In4LiZn3F12 (Im-3m) by ML-HSE06 -> predicted band gap 0.0 eV
Pt3Se4 (R-3m) by ML-HSE06 -> predicted band gap 0.0 eV
LiCrP2S6 (C2/c) by ML-HSE06 -> predicted band gap 2.6 eV
TlBSe2S (Cc) by ML-HSE06 -> predicted band gap 1.9 eV